Machine-learning estimates, not calculations

- SiC (space group F-43m), diffusing N interstitials with charge -1, 3C: estimated HSE06 migration barrier 2.3 eV
- diamond-cubic Ge (space group Fd-3m), Sb on the Ge sublattice immediately neighbouring Ga at a site normally held by Ge: estimated HSE06 binding energy when E_F lies at the valence band's top 0.44 eV